A: MgZrW3O12 has an ML-estimated low-frequency dielectric constant of 14.9. A: CaTiS3 has an ML-estimated low-frequency dielectric constant of 39.8. A: Ba3MgO4 has an ML-estimated low-frequency dielectric constant of 14.3. A: Li3Fe(AsSe4)2 has an ML-estimated low-frequency dielectric constant of 6.8.